Values estimated by a neural network for known or invented materials

At the ML-r²SCAN level, Mg12Re6Mo2Ir3Rh3 (P-1) shows an unscreened plasma frequency of 2.7 eV.
According to ML-r²SCAN+rVV10, from the Fermi surface, InS2 (P-3m1, No. 164) has an average plasma frequency ωp of 3.8 eV.